# Values estimated by a neural network for possibly hypothetical materials (not simulated directly)

At the ML-DFT-r2SCAN level, Pt3Ga on ZnO(000-1) shows a specific interfacial energy of 1.14 J m⁻². According to ML-r2SCAN and r2SCAN+rVV10, Bi4Cu3La3 in I-43d, cubic has an optical dielectric constant of 26.4. At the ML-r2SCAN+rVV10 level, a-HfBaOxNy (Hf:Ba = 89:11, O:N = 23:77) (remark: a learned potential made the glass) shows an energy of formation ΔEf of -2.15 eV/atom. At the ML-r2SCAN+rVV10 with HSE06 band edges level, the CsH(100)/AlInP2(100) [zincblende (110)] heterointerface shows a VBO (CsH − AlInP2) of 0.29 eV. At the ML-r2SCAN+rVV10 level, monolayer BiOCl on graphite shows an unrelaxed work of adhesion of 0.25 J m⁻². According to ML-r2SCAN with hybrid band edges, the 4H-SiC/a-Zr0.6Tm0.4O1.8 interface (remark: a learned potential made the glass; this method failed a lab check; 4f levels left out) has a conduction band offset (barrier for electrons) of 0.34 eV. According to ML-HSE06 with spin–orbit coupling, the Ga0.1875In0.8125As/Al0.9375Ga0.0625As0.3125Sb0.6875 heterojunction on a (001) GaSb substrate (remark: this method failed a lab check) has a CBO (Al0.9375Ga0.0625As0.3125Sb0.6875 − In0.8125Ga0.1875As) of 1.19 eV. According to ML-r2SCAN+rVV10, S4ScSeTlZn2 (101) in P1, triclinic has a surface formation energy of 0.54 J m⁻². According to ML-DFT-r2SCAN, NiSb2Sc2 in P-4m2, tetragonal has a bare plasma frequency ωpl of 1.53 eV. According to ML-DFT-r2SCAN, CuMoNb6 in Pm-3, cubic has a predicted electronic band gap of 0.00 eV. According to an ML model of the study of adsorption in HSE06+D4 (starting from r2SCAN's structures), the (111) surface of Be2Ge2AgSb3 in C2 has a CO adsorption energy (HSE06+D4) of -0.94 eV. According to ML-DFT-r2SCAN, Ge3Se2Te4 in P-1, triclinic has a bulk modulus of 12.2 GPa.